compound  symmetry  functional  enthalpy of formation [eV per atom]
La<sub>3</sub>In<sub>2</sub>Ga<sub>2</sub>  P-6  ML-r2SCAN  -0.68
C<sub>10</sub>H<sub>10</sub>N<sub>2</sub>O<sub>3</sub>  P-1  ML-r2SCAN+rVV10  -0.22
Sc2TaGa  P4/mmm  ML-r2SCAN  -0.26
Ra4FeIrO8  Cmmm  ML-r2SCAN  -2.21
Y3Co2Au  P4/mmm  ML-r2SCAN  -0.39
LiEuHfH<sub>6</sub>  P321  ML-r2SCAN+U  -0.61
Rb<sub>5</sub>As(CN)<sub>4</sub>  R3m  ML-r2SCAN+rVV10  -0.40
Ca<sub>3</sub>ScCo<sub>8</sub>NiSb<sub>4</sub>  I4/mmm  ML-r2SCAN  -0.30
CsSc<sub>4</sub>O<sub>2</sub>N<sub>3</sub>  P6<sub>3</sub>/mmc  ML-r2SCAN+rVV10  -2.50
Ac<sub>3</sub>HfSb<sub>2</sub>F<sub>7</sub>  P6<sub>3</sub>/mmc  ML-r2SCAN  -3.44
OsC3O3Cl2  P31  ML-r2SCAN  -0.82
YbCuZn2  Cmcm  ML-r2SCAN  -0.30